Machine-learning estimates, not calculations

## polar orthorhombic HfO2, Na on Hf's site next to Sr on Hf's site
ML-HSE06 results
remark: shallow levels aren't counted
-3/-5 thermodynamic level (from VBM): 2.22 eV